Surrogate-model predictions

{"compound": "P-3m1 TiSe2(0001) on P-3m1 ZrS2(0001)", "method": "ML-predicted r²SCAN+rVV10", "remark": "this method failed a lab check: work of separation", "interfacial work of separation [J m-2]": 0.32}
{"compound": "Nb3B2(110)/MoP(0001)", "method": "ML-predicted r²SCAN+rVV10", "interfacial work of separation [J m-2]": 5.63}